# A fitted model's guesses

According to ML-r2SCAN+rVV10, the Sn (100)/rutile-structured SnO2 (110) interface (remark: this method failed a lab check) has a work of separation of 1.2 J/m². According to ML-r2SCAN+rVV10, Pt3Sn(111) on KBr(110) (rock salt structure) (remark: this method failed a lab check) has a work of separation of 0.5 J/m².